Surrogate-model predictions

film of Fm3̄m Ca(100) on Pm3̄m RuAl(100) by estimated r2SCAN+rVV10 -> work of separation per unit area 2.88 J m-2
film of P6₃/mmc Hf₃Al₃C₅(0001) on P6₃/m PrBr₃(101̄0) by estimated r2SCAN+rVV10 (remark: this method failed a lab check: work of separation) -> work of separation per unit area 0.73 J m-2
film of Fm3̄m Ni(110) on P4₁32 Mo₃Al₂C(110) by estimated r2SCAN+rVV10 -> work of separation per unit area 4.58 J m-2
film of Pm3̄m FeNi₃(111) on P6/mmm TaB₂(101̄1) by estimated r2SCAN+rVV10 -> work of separation per unit area 4.33 J m-2
film of Im3̄m Fe(100) on F4̄3m TmNiSb(110) by estimated r2SCAN+rVV10 (remark: this method failed a lab check: work of separation) -> work of separation per unit area 2.87 J m-2
Pm-3m RuAl(110) on Fm-3m KCl(110) by estimated r2SCAN+rVV10 (remark: this method failed a lab check: work of separation) -> work of separation per unit area 0.62 J m-2
I4/m Ti5Se4(110) on Pnma LaLuO3(100) by estimated r2SCAN+rVV10 (remark: this method failed a lab check: work of separation) -> work of separation per unit area 1.3 J m-2
film of P4₂/mnm Ti₂N(110) on Cmcm ScGe(010) by estimated r2SCAN+rVV10 -> work of separation per unit area 2.55 J m-2